Predictions of a model fitted to DFT (not calculations)

crystal  functional  remark  ideal work of separation [J/m2]
anti-CdI2-type tantalum hemicarbide (01−11)/cobalt aluminide (110) interface  ML-r²SCAN+rVV10  this method failed a lab check  3.75